These calculated values have been blurred a little, so none is exact

- zinc monoxide, complex formed by Li replacing Zn and Mg replacing Zn (LiZn–MgZn): approximate hybrid DFT (HSE06) (remark: Li_Zn probably holds its hole too weakly here) binding energy (positive if bound) for Fermi energy at the conduction band edge -0.09 eV
- gallium monoarsenide, complex formed by S replacing As and interstitial H (S_As–H_i): approximate hybrid DFT (HSE06) binding energy (positive if bound) for Fermi energy at mid-gap 0.15 eV
- baddeleyite (zirconium oxide), complex formed by Sc replacing Zr and Ta replacing Zr (ScZr–TaZr): approximate hybrid DFT (HSE06) transition level ε(2+/+) measured down from the CBM 4.79 eV
- monoclinic hafnium dioxide, complex formed by Sr replacing Hf and W replacing Hf (SrHf–WHf): approximate hybrid DFT (HSE06) transition level ε(2-/3-) measured down from the CBM 0.02 eV
- InGaZnO4 (P2/m), interstitial H next to interstitial O, an ordered alloy: approximate hybrid DFT (HSE06) binding energy (positive if bound) for (H_i-O_i) (q = +1) formed from H_i (q = +1) + O_i (q = 0) 0.17 eV
- h-boron nitride (P63/mmc), complex formed by C replacing N and a B-site vacancy (CN–VB): approximate hybrid DFT (HSE06) (remark: C_N–v_B(-3) may not be converged; C_N–v_B can rearrange into a lower defect) transition level ε(2-/3-) measured from the VBM 5.21 eV
- alpha-quartz silicon(IV) oxide, complex formed by B replacing Si and Ge replacing Si (BSi–GeSi): approximate hybrid DFT (HSE06) binding energy (positive if bound) for (B_Si-Ge_Si) (q = 0) formed from B_Si (q = 0) + Ge_Si (q = 0) 0.01 eV
- rutile tin(IV) oxide (P42/mnm), complex formed by Al replacing Sn and Sb replacing Sn (AlSn–SbSn): approximate hybrid DFT (HSE06) binding energy (positive if bound) for (Al_Sn-Sb_Sn) (q = +1) formed from Al_Sn (q = 0) + Sb_Sn (q = +1) 0.48 eV
- tetragonal strontium titanium oxide, complex formed by Al replacing Ti and an O-site vacancy (AlTi–VO): approximate hybrid DFT (HSE06) (remark: sensitive to the host's soft mode; the perfect host can distort, which the reference lacks) binding energy (positive if bound) for neutral pair from neutral constituents 2.94 eV
- germanium, Si-vacancy complex (SiGe–VGe): approximate hybrid DFT (HSE06) transition level ε(2-/3-) measured from the VBM 0.33 eV
- sinoite (disilicon dinitride oxide), complex formed by Al replacing Si and an O-on-N antisite (AlSi–ON): approximate hybrid DFT (HSE06) (remark: the host may rearrange around Al_Si–O_N(-2); some electrons of O_N(-3) may be the host's own) binding energy (positive if bound) for Fermi energy at the conduction band edge -1.56 eV
- gallium mononitride, complex formed by C replacing Ga and Mn replacing Ga (CGa–MnGa): approximate hybrid DFT (HSE06) binding energy (positive if bound) for neutral pair from neutral constituents 2.45 eV
- gallia (C2/m), diffusion of the Ca_Ga-V_Ga complex, β-phase, q = -4: approximate DFT (r2SCAN) (remark: The guest and the vacancy have formal charges of one sign, so they may repel, and be kept together only by the definition; In r2SCAN a form with the empty site further from the guest, or the host further rearranged, lies up to 0.5 eV below the lowest compact form; The r2SCAN search in 90 sites also met a path whose top is at only about 1.8 eV) migration energy along [0 1 0] 2.32 eV
- germanium oxide (P42/mnm), migration of the Pd interstitial, rutile, q = +2: approximate hybrid DFT (HSE06) migration energy along [0 0 1] 1.13 eV
- metallic silver, diffusion of the In_Ag-V_Ag complex: approximate DFT (r2SCAN) migration barrier in all three dimensions 1.05 eV
- elemental silicon, complex formed by a substitutional B impurity and interstitial C (B_Si–C_i): approximate hybrid DFT (HSE06) binding energy (positive if bound) for (B_Si-C_i) (q = +1) formed from B_Si (q = -1) + C_i (q = +1) + h⁺ 2.52 eV